Surrogate-model predictions

We ran surrogate r²SCAN+rVV10 on orthorhombic InS(100) on top of tetragonal SrMoO4(001) and found that its W_sep is 0.3 J m⁻². When Pa-3 PdAs2(111) on P63mc CdSe(10-10) is calculated with surrogate r²SCAN+rVV10 (remark: this method failed a lab check: work of separation), the W_sep is 0.93 J m⁻². When tetragonal CoPt(100) on top of tetragonal Ba4As2O(001) is calculated with surrogate r²SCAN+rVV10 (remark: this method failed a lab check: work of separation), the W_sep is 1.81 J m⁻². We ran surrogate r²SCAN+rVV10 on tetragonal Pt3Ge(101) on top of cubic BaSnO3(100) (remark: this method failed a lab check: work of separation) and found that its W_sep is 1.73 J m⁻².